Estimates, from a fitted model

For each compound: ML-estimated band gap energy [eV]; ML-estimated Debye temperature θ_D [kelvin]
Mg9As4Se15 is 2.00, 253
Na0.1Cs0.9AsSe2 is 1.79, 135
Co(SbO3)2·2H2O is 2.82, 460
Co1.2Mg4.8MnO8 is 2.17, 674
AlCa4SO8 is 6.11, 513
ordered Sn2.5Ge0.5S2 is 1.12, 213
CdNaPS4 is 3.18, 233
Sr3Ag2(GeS4)2 is 2.68, 264
tribarium diantimonide is 0.81, 158
KSmSiSe4 (space group P21) is 2.60, 187
ScAgCaS3 is 2.33, 314
P8I2O11 is 3.85, 228
B0.01In0.99P is 1.34, 303
Er5O2Br9 is 4.02, 163
TiCuS3 is 0.69, 305
AlHF0.12O1.88 is 7.75, 866
Bi2Sr2Eu is 0.51, 165
Rb0.96Cs0.04BrO3 is 5.30, 215
NiSr2Ge2O7 is 4.02, 398
Re3Sr5S15Br is 1.53, 220
Bi1.28Sb0.72Se2.73S0.27 is 0.80, 170
ZnO0.92S0.08 is 2.98, 414
Na0.92Cs0.08TmS2 is 3.92, 302
AgCrTe2 is 0.04, 143
BaMn2B2O7 (space group C2/m) is 1.92, 386
Ga2Ag2Te3Se is 1.33, 184
cubic Si0.059Ge0.926Sn0.0148Cu0.0001 (space group Fd-3m) is 0.70, 362
K7.29Na1.71Bi13S24 is 1.31, 198
CdPrF6 is 6.18, 274
CaAl1.7In0.3S4 is 3.99, 338
Be2BHSe2.8S1.2 is 3.54, 377
orthorhombic RbEr0.94Tm0.06CdS3 (space group Cmcm) is 3.16, 215